{"formula": "CaGdCuS3", "sg": "Cmcm, No. 63", "case": "antisite S on the Gd sublattice, in the growth that favours it most", "xc": "ML-r2SCAN+rVV10 with HSE06 band edges", "remark": "further charges may be stable", "midgap formation energy [eV]": 1.99}
{"formula": "CuBeGaS3", "sg": "Cm, No. 8", "case": "Mn dopant on a Be site, in the growth that favours it most", "xc": "ML-r2SCAN with HSE06 band edges", "remark": "further charges may be stable", "midgap formation energy [eV]": -0.06}
{"formula": "ordered Mg0.75Zn0.25Se", "sg": "P-43m, No. 215", "case": "Sc dopant on a Zn site, in the growth that favours it most", "xc": "ML-r2SCAN+rVV10 with HSE06 band edges", "remark": "further charges may be stable", "midgap formation energy [eV]": 0.41}
{"formula": "Al2Te2Se", "sg": "Cc, No. 9", "case": "Zn dopant on an Al site", "xc": "an ML model of the study of a defect (r2SCAN+rVV10, against HSE06's band edges, with one trapped carrier's self-interaction removed)", "remark": "further charges may be stable", "defect formation energy at mid-gap under the most favorable growth conditions [eV]": 0.16}
{"formula": "NaLi2LaBi2", "sg": "P-3m1, No. 164", "case": "interstitial H atom", "xc": "an ML model of the study of a defect (r2SCAN+rVV10, against HSE06's band edges)", "remark": "further charges may be stable", "defect formation energy at mid-gap under the most favorable growth conditions [eV]": 0.96}
{"formula": "SrGa2Si2O8", "sg": "C2/c", "case": "Co on Ga's site, in the growth that favours it most", "xc": "ML-r2SCAN with HSE06 band edges", "remark": "further charges may be stable", "midgap formation energy [eV]": 0.80}
{"formula": "ZnIn4As4Se", "sg": "R3m, No. 160", "case": "N dopant on a Se site, in the growth that favours it most", "xc": "ML-r2SCAN+rVV10 with HSE06 band edges", "remark": "further charges may be stable", "midgap formation energy [eV]": 2.10}
{"formula": "Al2O3", "sg": "R-3c, No. 167", "case": "Ca dopant on an Al site, in the growth that favours it most", "xc": "ML-r2SCAN with HSE06 band edges", "remark": "further charges may be stable", "midgap formation energy [eV]": 1.75}
{"formula": "Ca2Al9Ga3Te5S15", "sg": "R3, No. 146", "case": "Li dopant on a Ca site, in the growth that favours it most", "xc": "ML-r2SCAN+rVV10 with HSE06 band edges", "remark": "further charges may be stable", "midgap formation energy [eV]": 0.36}
{"formula": "ordered Mg0.75Hg0.25Se", "sg": "Pmn21, No. 31", "case": "C dopant on a Se site, in the growth that favours it most", "xc": "ML-r2SCAN+rVV10 with HSE06 band edges", "remark": "further charges may be stable", "midgap formation energy [eV]": 5.34}
{"formula": "LiNbO3", "sg": "R-3, No. 148", "case": "Rh dopant on a Nb site, in the growth that favours it most", "xc": "ML-r2SCAN with HSE06 band edges", "remark": "further charges may be stable", "midgap formation energy [eV]": 0.97}
{"formula": "LaTaO4", "sg": "P21/c, No. 14", "case": "interstitial Li atom", "xc": "an ML model of the study of a defect (r2SCAN, against HSE06's band edges)", "remark": "further charges may be stable", "defect formation energy at mid-gap under the most favorable growth conditions [eV]": -0.89}
{"formula": "DyCuW2O8", "sg": "P-1, No. 2", "case": "Nb dopant on a W site", "xc": "an ML model of the study of a defect (r2SCAN, against HSE06's band edges, with one trapped carrier's self-interaction removed)", "remark": "further charges may be stable", "defect formation energy at mid-gap under the most favorable growth conditions [eV]": 0.07}
{"formula": "ZrO2", "sg": "P42/nmc", "case": "Fe on Zr's site, in the growth that favours it most", "xc": "ML-r2SCAN with HSE06 band edges", "remark": "further charges may be stable", "midgap formation energy [eV]": 0.61}
{"formula": "Ag2ZnIn2S5", "sg": "Cm", "case": "As on S's site", "xc": "an ML model of the study of a defect (r2SCAN, against HSE06's band edges)", "remark": "further charges may be stable", "defect formation energy at mid-gap under the most favorable growth conditions [eV]": 0.88}
{"formula": "ordered In0.125Ga0.875Sb", "sg": "F-43m, No. 216", "case": "interstitial Si atom", "xc": "an ML model of the study of a defect (r2SCAN+rVV10, against HSE06's band edges)", "remark": "further charges may be stable", "defect formation energy at mid-gap under the most favorable growth conditions [eV]": 2.87}
{"formula": "CaZn4O5", "sg": "P3m1, No. 156", "case": "Al dopant on a Zn site, in the growth that favours it most", "xc": "ML-r2SCAN with HSE06 band edges", "remark": "further charges may be stable", "midgap formation energy [eV]": -1.11}
{"formula": "Li2YS3", "sg": "P-1, No. 2", "case": "interstitial H atom, in the growth that favours it most", "xc": "ML-r2SCAN+rVV10 with HSE06 band edges", "remark": "further charges may be stable", "midgap formation energy [eV]": 1.17}
{"formula": "IrAl2Sb3", "sg": "Cc, No. 9", "case": "Al self-interstitial, in the growth that favours it most", "xc": "ML-r2SCAN+rVV10 with HSE06 band edges", "remark": "further charges may be stable", "midgap formation energy [eV]": 2.24}
{"formula": "La4ZnO4TeSe2", "sg": "I-4m2, No. 119", "case": "S dopant on a Se site", "xc": "an ML model of the study of a defect (r2SCAN, against HSE06's band edges, with one trapped carrier's self-interaction removed)", "remark": "further charges may be stable", "defect formation energy at mid-gap under the most favorable growth conditions [eV]": 0.08}
{"formula": "SiSeS", "sg": "P21/c, No. 14", "case": "vanadium dopant on a Si site", "xc": "an ML model of the study of a defect (r2SCAN+rVV10, against HSE06's band edges)", "remark": "further charges may be stable", "defect formation energy at mid-gap under the most favorable growth conditions [eV]": 1.05}
{"formula": "KLiLaNbO5", "sg": "P4/nmm, No. 129", "case": "O vacancy, in the growth that favours it most", "xc": "ML-r2SCAN with HSE06 band edges", "remark": "further charges may be stable", "midgap formation energy [eV]": -1.26}
{"formula": "CuAlSn2P4", "sg": "Pc, No. 7", "case": "interstitial H atom, in the growth that favours it most", "xc": "ML-r2SCAN+rVV10 with HSE06 band edges", "remark": "further charges may be stable", "midgap formation energy [eV]": 1.67}
{"formula": "olivine-type Mg2GeS4", "case": "In dopant on a Ge site", "xc": "an ML model of the study of a defect (r2SCAN, against HSE06's band edges, with one trapped carrier's self-interaction removed)", "remark": "further charges may be stable", "defect formation energy at mid-gap under the most favorable growth conditions [eV]": 0.55}
{"formula": "TeO3", "sg": "P-1, No. 2", "case": "interstitial H atom, in the growth that favours it most", "xc": "ML-r2SCAN with HSE06 band edges", "remark": "further charges may be stable", "midgap formation energy [eV]": -0.51}
{"formula": "K3LaCe2S6", "sg": "C2/m, No. 12", "case": "Zr dopant on a La site, in the growth that favours it most", "xc": "ML-r2SCAN+rVV10 with HSE06 band edges", "remark": "further charges may be stable", "midgap formation energy [eV]": 0.14}
{"formula": "InGa7O12", "sg": "P-1", "case": "F on O's site, in the growth that favours it most", "xc": "ML-r2SCAN with HSE06 band edges", "remark": "further charges may be stable", "midgap formation energy [eV]": -0.86}
{"formula": "GaP", "sg": "P63mc, No. 186", "case": "Pt dopant on a Ga site", "xc": "an ML model of the study of a defect (r2SCAN, against HSE06's band edges)", "remark": "further charges may be stable", "defect formation energy at mid-gap under the most favorable growth conditions [eV]": 2.34}
{"formula": "BaMgO2", "sg": "P3121", "case": "interstitial H", "xc": "an ML model of the study of a defect (r2SCAN, against HSE06's band edges)", "remark": "further charges may be stable", "defect formation energy at mid-gap under the most favorable growth conditions [eV]": 0.81}
{"formula": "PrSF", "sg": "P4/nmm, No. 129", "case": "interstitial H atom", "xc": "an ML model of the study of a defect (r2SCAN+rVV10, against HSE06's band edges)", "remark": "further charges may be stable", "defect formation energy at mid-gap under the most favorable growth conditions [eV]": 1.14}
{"formula": "Al3InSbP3", "sg": "Pca21, No. 29", "case": "Au dopant on an Al site, in the growth that favours it most", "xc": "ML-r2SCAN+rVV10 with HSE06 band edges", "remark": "further charges may be stable", "midgap formation energy [eV]": 2.19}
{"formula": "InTa3O9", "sg": "P21/m, No. 11", "case": "Sn dopant on a Ta site, in the growth that favours it most", "xc": "ML-r2SCAN with HSE06 band edges", "remark": "further charges may be stable", "midgap formation energy [eV]": 0.71}